Compound; Functional; Result
cubic Sc2O3 (110)/tetragonal Ba2ZrO4 (001); ML-r2SCAN+rVV10 with HSE06 band edges; conduction band lineup (Sc2O3 measured from Ba2ZrO4) 0.9 eV
orthorhombic CaCl2 (010)/rhombohedral RbLuO2 (10-14); ML-r2SCAN+rVV10 with HSE06 band edges; conduction band lineup (CaCl2 measured from RbLuO2) 0.1 eV